compound  space group  system  functional  remark  result
(114) Bi2 Ca1 Cl4 S2 surface  I4/mmm, tetragonal  -  ML-DFT-r2SCAN  -  ionization potential 6.41 eV
amorphous Te48Si45Ge7 oxide  -  -  ML-r2SCAN+rVV10  a learned potential made the glass  density 4.16 g/cm³
BaCaAl4O8  Imm2  -  ML-DFT-r2SCAN  -  static dielectric constant 9.9
As2 Mg1  I4122, tetragonal  As-site O  ML-DD-RSH-CAM  further charges may be stable  transition level above valence band (0/-1) 0.78 eV
C13H11N7O3  P2/c, monoclinic  -  ML-r2SCAN+rVV10  -  shear modulus 6.2 GPa
K3 Se8 Sr2 Y3  P3m1, trigonal  -  ML-r2SCAN+rVV10  -  formation energy -2.10 eV/atom
largely disordered TaY gate electrode on a-ZrO2  -  -  ML-DFT-r2SCAN  a learned potential made the glass  unrelaxed work of separation 4.81 J/m²
a-SiTeS (atomic ratio Si:Te:S = 51:8:41)  -  -  ML-r2SCAN+rVV10  a learned potential made the glass  formation energy -0.30 eV/atom